Compound, Theory, Shortest distance across [Å]
"LiH(100) covered by SiC(110) [F-43m], coincidence cell 2", ML-r²SCAN+rVV10, 1.56
F-43m AlP(110) on I4/mmm BaO2(001), ML-r²SCAN+rVV10, 1.74
P-3m1 CaI2(0001) on F-43m ZnTe(110), ML-r²SCAN+rVV10, 3.89
ScS(100) covered by monoclinic HfZrO4(001) [ferroelectric hafnia (100)], ML-r²SCAN+rVV10, 2.06
Zr2N2S(0001) covered by Ta3AlC2(0001), ML-r²SCAN+rVV10, 2.13
MgTiO3(0001) covered by Mo2N(001), ML-r²SCAN+rVV10, 2.14
C2/m MgV2O6(001) on P-6c2 BaTiSi3O9(0001), ML-r²SCAN+rVV10, 1.68
cubic CdS(111)A covered by Ni2Si(001), ML-r²SCAN+rVV10, 2.17
P-6m2 ZrTe(10-10) on P-3m1 PtSe2(0001), ML-r²SCAN+rVV10, 3.49
MgSe(100) covered by TaTe4(100), ML-r²SCAN+rVV10, 3.18
P4/nmm BiOBr(001) on P63/mcm Y5Si3(10-10), ML-r²SCAN+rVV10, 2.77
Os(0001) covered by AuSn4(001), ML-r²SCAN+rVV10, 2.68
VRh3(111) covered by Rb3AuO(110), ML-r²SCAN+rVV10, 3.16
"Fd-3m MgAl2O4(110) on Pnma MoO3(100), fit 2", ML-r²SCAN+rVV10, 1.96
InGaO3(10-10) covered by GdInO3(10-10), ML-r²SCAN+rVV10, 1.97
PdAl(011) [Pnma] covered by CaCd2As2(0001), ML-r²SCAN+rVV10, 2.52
TiC(100) covered by AlInN2(100) [wurtzite (11-20)], ML-r²SCAN+rVV10, 1.91
InGaO3(0001) covered by PdCoO2(0001), ML-r²SCAN+rVV10, 1.99
ScN(100) covered by hexagonal Co(0001), ML-r²SCAN+rVV10, 2.07
P4/mmm BaNb4O6(001) on Cmcm V2B3(010), ML-r²SCAN+rVV10, 2.00
I4/mmm KrF2(112) on Pnma Ru4Si3(010), ML-r²SCAN+rVV10, 1.61
P63/mmc MgMoN2(0001) on P63/mmc MoS2(0001), ML-r²SCAN+rVV10, 2.51
SnF4(001) covered by MnTe(0001), ML-r²SCAN+rVV10, 2.55
Mo5Si3(100) covered by Ni2B(101), ML-r²SCAN+rVV10, 2.15